Predictions of a model fitted to DFT for real and hypothetical materials:

## amorphous B43Si40Ca17 oxide
ML-r²SCAN+rVV10 results
remark: a learned potential made the glass
formation energy: -2.86 eV/atom

## a-Zr–Mo (93 at.% Zr and 7 at.% Mo, 2.456 g/cc)
ML-r²SCAN+rVV10 results
remark: a learned potential made the glass
formation energy: 0.23 eV/atom

## melt-quenched amorphous AlSiNbOx (Al:Si:Nb = 54:30:16)
ML-r²SCAN+rVV10 results
remark: a learned potential made the glass
formation energy: -3.05 eV/atom

## amorphous Cu67Nb19Ti14 oxide
ML-r²SCAN+rVV10 results
remark: a learned potential made the glass
formation energy: -1.99 eV/atom

## amorphous Ti33Ge12Se55
ML-r²SCAN+rVV10 results
remark: a learned potential made the glass
formation energy: -0.85 eV/atom

## melt-quenched amorphous InSrOx (In:Sr = 86:14)
ML-r²SCAN+rVV10 results
remark: a learned potential made the glass
formation energy: -1.93 eV/atom

## melt-quenched amorphous ZnGeInOx (Zn:Ge:In = 67:26:7)
ML-r²SCAN+rVV10 results
remark: a learned potential made the glass
formation energy: -1.64 eV/atom

## melt-quenched amorphous BiZrZnOx (Bi:Zr:Zn = 47:40:13)
ML-r²SCAN+rVV10 results
remark: a learned potential made the glass
formation energy: -2.38 eV/atom

## amorphous Zr30Se70
ML-r²SCAN+rVV10 results
remark: a learned potential made the glass
formation energy: -1.18 eV/atom

## melt-quenched amorphous Sb–Te–Se–S (20 at.% Sb, 53 at.% Te, 11 at.% Se and 16 at.% S)
ML-r²SCAN+rVV10 results
remark: a learned potential made the glass
formation energy: 0.00 eV/atom

## amorphous Mg51In39Ag10 oxide
ML-r²SCAN+rVV10 results
remark: a learned potential made the glass
formation energy: -2.17 eV/atom

## melt-quenched amorphous Ge–As–Sb–Te (17 at.% Ge, 9 at.% As, 6 at.% Sb and 68 at.% Te)
ML-r²SCAN+rVV10 results
remark: a learned potential made the glass
formation energy: 0.07 eV/atom

## amorphous Al88Ni12 oxide
ML-r²SCAN+rVV10 results
remark: a learned potential made the glass
formation energy: -3.09 eV/atom

## melt-quenched amorphous Ba–Ge–As–Te (16 at.% Ba, 11 at.% Ge, 10 at.% As and 63 at.% Te)
ML-r²SCAN+rVV10 results
remark: a learned potential made the glass
formation energy: -0.30 eV/atom

## melt-quenched amorphous Al–Te–Se (54 at.% Al, 12 at.% Te and 34 at.% Se)
ML-r²SCAN+rVV10 results
remark: a learned potential made the glass
formation energy: -0.61 eV/atom

## melt-quenched amorphous ZrSiNbOx (Zr:Si:Nb = 64:25:11)
ML-r²SCAN+rVV10 results
remark: a learned potential made the glass
formation energy: -3.36 eV/atom